* a-N44O6Si50 (ρ = 2.537 g/cm³): ML-DFT (r2SCAN) (remark: a learned potential made the glass) static relative permittivity 9.0
* SrRu2B2 (Fddd, #70), (111) slab: ML-DFT (r2SCAN) E_vac − E_F 2.65 eV
* Ca3Al2Si3O12 (Ia-3d, #230), vanadium atom occupying a Ca lattice site: ML-r2SCAN with HSE06 band edges (remark: further charges may be stable) ε(0/−) − E_v 6.30 eV
* Sr6YAl(BO3)6 (R-3, #148), Y–Sr exchange defect, charge: 0: ML-DFT (r2SCAN) site-exchange energy for two neighboring atoms 0.68 eV
* bilayer Zr2SAsTe2: ML-r2SCAN+rVV10 (remark: this method failed a lab check) W_sep 0.379 J/m^2
* Ca2MgRh2In3 (Cm, #8), (010) slab: ML-DFT (r2SCAN) specific surface energy 1.01 J/m^2
* TaGa8Co8Ru7Se48 (R3m): ML-r2SCAN+U (remark: without LO-TO splitting) top zone-centre optical mode 307 cm-1
* zinc in hexagonal close-packed cobalt at 500 K: ML-DFT (r2SCAN) grain boundary segregation free energy -0.13 eV
* CaLa2O4 (Cmcm, #63), (130) slab: an ML model of the study of adsorption in HSE06+D4 (starting from r2SCAN's structures) E_ads(N) from HSE06+D4 1.70 eV
* Cu3(CoO3)2 (R-3c, #167), Li atom occupying a Cu lattice site, growth conditions giving the lowest defect formation energy: ML-r2SCAN with HSE06 band edges (remark: further charges may be stable) formation energy (E_F = E_g/2) 0.99 eV
* K2Ba3Cr2Bi2O10 (R3c, #161): ML-hybrid DFT (HSE06) estimated electronic band gap 3.41 eV
* La4CuAg (P4/mmm, #123), (103) slab: ML-DFT (r2SCAN) E_vac − E_F 2.96 eV